Machine-learning estimates for real and hypothetical materials (not calculations).

Calculations on yttrium zinc sulfide (Y₂ZnS₄) [Fd-3m] with ML-r2SCAN+rVV10 yield an estimated V(∂Eg^dir/∂V) of 1.69 eV.
Calculations on Ba2PtAu2 [C2/m] with ML-r²SCAN yield an ε2 at 633 nm of 10.6.
With ML-r²SCAN, we obtain for Zr₂LaCu intermetallic [Amm2] an ε2 at 633 nm of 22.5.
Calculations on ordered Mg₀.₂₅Hg₀.₇₅Ga₂Te₀.₇₅S₀.₂₅ [I-4] with ML-GGA-PBEsol yield a N(EF) of 0.0499 per eV per atom.
With ML-r2SCANh, we obtain for In₂GeS [I-42d] an estimated direct band gap of 0.79 eV.
Calculations on cesium platinum telluride (CsPt₂Te₃) [R-3m] with ML-r²SCAN yield an elastic constant C11 of 70 GPa.
With ML-r2SCAN+rVV10 shifted to the HSE06 gap, we obtain for N26H46Si2 [Ama2] a long-wavelength birefringence of 0.038.
Calculations on RhIrPd [Pmmn] with ML-r²SCAN yield an interband imaginary permittivity ε″ at 1 eV of 83.
Calculations on rhodium gold antimonide (RhAu₂Sb₂) [P-4m2] with ML-r²SCAN yield a vibrational free energy at 50 K of 17.7 meV/atom.
With ML-r²SCAN, we obtain for HgInAlSe4 [I-4] a r²SCAN bandgap excluding SOC of 1.51 eV.
Calculations on Ca4Pr2Zn3CoRh2 [R-3m] with ML-r²SCAN (remark: 4f moments left out) yield a net magnetization of 0.006 T.
With ML-r2SCAN+rVV10 shifted to the HSE06 gap, we obtain for SrSc2Te2S2 [Pm] a theoretical maximum power conversion efficiency of a 0.5 μm thick solar cell from direct absorption of 14.8 %.
Calculations on BeZn₂Si₃GeO₁₁ [Pc] (at 300 kelvin) with ML-r²SCAN yield a phonon frequency at which cumulative κ_lat reaches 90% of the total of 140 cm-1.
Calculations on Cs2Sr2CuAs2Rh3 [Imm2] with ML-r²SCAN yield a ρλ product along the best axis of 15.3 ×10⁻¹⁶ Ω m².
With ML-r²SCAN, we obtain for sodium rhodium plutonium sulfide (Na₃RhPu₃S₈) [R-3m] an elastic constant C13 of 27 GPa.
Calculations on Ti₆BiPt intermetallic [Pm-3] with ML-r²SCAN yield a first (lowest) plasmon energy of 17.0 eV.
With ML-r²SCAN, we obtain for Se₅Ga₂Bi [Immm] an interband imaginary permittivity ε″ at 5 eV of 9.3.
Calculations on Co₅₉Zr₂₀B₂₁ glass (at.%) with ML-r²SCAN (remark: a learned potential made the glass) yield a mean bond length of 2.541 angstrom.
Calculations on amorphous Si59Ta21Al20 oxide with ML-r2SCAN+rVV10 (remark: a learned potential made the glass) yield a mean bond length of 1.721 angstrom.
Calculations on tin(IV) sulfate [C2/m] with ML-r2SCAN+rVV10 yield an elastic constant C66 of 5.9 GPa.
With ML-r²SCAN, we obtain for YMg2AlIn [Imm2] a Young's modulus of 93 GPa.
Calculations on indium tin selenide (In₂SnSe) [I-42d] with ML-r2SCAN+rVV10 yield a ρ of 5.44 g/cc.
Calculations on rhodium vanadium germanide (Rh₂VGe) [I4/mmm] with ML-r²SCAN yield a shear-wave speed cs of 2.98 km/s.
Calculations on Cs4Cu2Cd5S8 [Pban] with ML-r2SCAN+rVV10 yield a rate of change of the band gap with pressure of 81 meV/GPa.